Predictions of a model fitted to DFT for real and hypothetical materials (not calculations):

Within ML-r2SCAN meta-GGA, Hf2SbCl2 (space group P-3m1) is found to have a bulk modulus B<sub>0</sub> of 26.2 GPa.